## Be₂AlIn₅Si₃BAs₁₁ (#111)
ML-r²SCAN results
predicted smallest valence-to-conduction band separation at the same k-point: 0.72 eV

## Y₄Al₆Ge₃Ir₃ (#2)
ML-r²SCAN results
reflectance at 650 nm: 50.4 %

## Ca₅UVP₅Se (#139)
ML-r²SCAN results
Fermi-level density of states: 0.246 per eV per atom

## ordered Mg₀.₅Zn₀.₅TiCo₂ (#123)
ML-r²SCAN results
absorptive part of the interband relative permittivity at 0.75 eV: 30.9

## K₂CaThS₄ (#10)
ML-r²SCAN results
elastic stiffness constant C12: 24 GPa

## tetragonal K₂PtCl₄(100)/tetragonal InGaP₂(112) [zincblende (110)] heterointerface
ML-r2SCAN+rVV10 with HSE06 band edges results
band offset CBM(K₂PtCl₄) − CBM(InGaP₂): 0.66 eV

## film of cubic GdSb(100) on tetragonal GeO₂(110), lattice match 2
ML-r2SCAN+rVV10 results
interfacial dipole: -1.74 eV

## Ca₅Ac₂La₃H₅ (#81)
ML-r2SCAN+rVV10 results
solar-weighted absorptance of an optically thick sample: 45.2 %

## BiOSe (#139)
ML-r2SCAN + SOC results
valence-band spin-splitting strength αv: 0.0000 eV Å

## Ca₃TiCu (#11)
ML-r²SCAN results
average interband ε₂ between 800 and 2500 nm: 35.4

## amorphous La₁₂Se₈₈
ML-r2SCAN+rVV10 results
remark: a learned potential made the glass
average bond length d_avg: 2.515 Å

## ordered GaSb₀.₇₅P₀.₂₅ (#121)
ML-r2SCAN+rVV10 and r2SCAN results
largest squared thickness coupling factor: 0.48 %

## IrAu3Ge2 (C2/m)
ML-r²SCAN results
D(EF) with spin-orbit interaction: 0.294 per eV per atom

## Ta2CuAl3 (R-3m)
ML-r²SCAN results
maximum spin moment within an atomic sphere: 0.26 μ_B

## Ca₃InN₃ (#176), at 300 kelvin
ML-r²SCAN results
lattice thermal diffusivity (D_lat): 2.77 mm²/s

## C₂₂Br₄₀N₂O₄ (#2)
ML-r2SCAN+rVV10 shifted to the HSE06 gap results
static refractive index n(0): 1.93

## Cr2Sb2O11 (R-3m)
ML-r2SCAN+rVV10 results
density of states effective mass of holes: 7.8 m₀

## Hf₁₈Sc₁₄N₁₉O₁₀ (#10)
ML-r²SCAN results
universal anisotropy: 0.180

## NbVO5 (P42/m)
ML-r²SCAN results
widest phononic band gap: 174 1/cm

## Sm₃Sb₅S₁₂ (#217)
ML-r²SCAN results
maximum effective transverse piezoelectric coefficient e31,f: 0.37 C m⁻²

## TiGa₄Ge₁₄P₂ (#129)
ML-r²SCAN results
lightness (L*): 75.0

## NbTi₆Tc₂ (#12)
ML-r²SCAN results
elastic stiffness constant C11: 248 GPa

## Ag₆ZnSn (#38)
ML-r²SCAN results
modulus of elasticity: 60 GPa

## Sc₁₀Ga₃Bi₃ (#189)
ML-r²SCAN results
absorptive part of the interband relative permittivity at 2 eV: 17.2

## InMn(CO₃)₂ (#148)
ML-r2SCAN + SOC results
band gap Eg including spin-orbit coupling (r2SCAN): 2.73 eV

## Na₃IrO₄ (#65), N_O center, under the most favorable growth conditions for the defect
ML-r2SCAN with HSE06 band edges results
remark: further charges may be stable
defect formation energy ΔHD,q (q = +1, EF = EV): 2.03 eV

## IrBiAs (P21/c)
ML-r²SCAN results
predicted slope of Eg versus the natural logarithm of volume: -2.15 eV

## Ag(111) on LiTaO3(11−20) (lithium niobate structure)
ML-r2SCAN+rVV10 results
interfacial distance: 2.14 Å

## CoCuO₂ (#166)
ML-r2SCAN+U results
widest phononic band gap: 45 1/cm

## ScCoO₃ (#54)
ML-HSE06 results
predicted smallest valence-to-conduction band separation at the same k-point: 3.35 eV

## CaAs2O6 (Cc)
ML-HSE06 results
predicted smallest valence-to-conduction band separation at the same k-point: 5.30 eV

## LaYGa₁₀Ni₂Pt₂ (#160)
ML-r²SCAN results
D(EF) with spin-orbit interaction: 0.347 per eV per atom